Within ML-r²SCAN+rVV10 with HSE06 band edges, the CaS(100) [Fm-3m]/TlInS2(0001) [P6_3/mmc] heterointerface is found to have a valence offset (film less substrate) of -1.25 eV. P42/mnm GeO2(100) on P21/c ZrO2(11-1) was studied in ML-r²SCAN+rVV10 with HSE06 band edges, where its valence offset (film less substrate) equals -0.57 eV. the GaAs(110) [F-43m]/LaAlO3(110) [Pm-3m] heterointerface was studied in ML-r²SCAN+rVV10 with HSE06 band edges, where its valence offset (film less substrate) equals 3.72 eV. Within ML-r²SCAN+rVV10 with HSE06 band edges, the RbCl(110) [Fm-3m]/AlInN2(010) [Pmc2_1] [wurtzite (10-10)] heterointerface is found to have a valence offset (film less substrate) of -2.59 eV. Within ML-r²SCAN+rVV10 with HSE06 band edges, the CaTiO3(100) [Pnma]/P(010) [Cmce] heterointerface is found to have a valence offset (film less substrate) of -3.12 eV. Within ML-r²SCAN+rVV10 with HSE06 band edges, the Cu2GeSe3(010) [Cc]/Ca2Nb2O7(110) [Fd-3m] heterointerface is found to have a valence offset (film less substrate) of 1.69 eV. Within ML-r²SCAN+rVV10 with HSE06 band edges, the La2Sn2O7(100) [Fd-3m]/MgTe(10-10) [P6_3mc] heterointerface is found to have a valence offset (film less substrate) of -2.09 eV. Within ML-r²SCAN+rVV10 with HSE06 band edges, the HfO2(110) [Fm-3m]/WTe2(0001) [P6_3/mmc] heterointerface is found to have a valence offset (film less substrate) of -1.51 eV. the La2O2Te(103) [I4/mmm]/ZnF2(100) [P4_2/mnm] heterointerface was studied in ML-r²SCAN+rVV10 with HSE06 band edges, where its valence offset (film less substrate) equals 4.59 eV. the WSe2(0001) [P6_3/mmc]/SrO(100) [Fm-3m] heterointerface was studied in ML-r²SCAN+rVV10 with HSE06 band edges, where its valence offset (film less substrate) equals 0.13 eV. the Ba2PCl(0001) [R-3m]/InN(0001)A [P6_3mc] heterointerface was studied in ML-r²SCAN+rVV10 with HSE06 band edges, where its valence offset (film less substrate) equals 1.17 eV. Within ML-r²SCAN+rVV10 with HSE06 band edges, P63mc GaN(10-10) on F-43m CdTe(110) is found to have a valence offset (film less substrate) of -1.10 eV.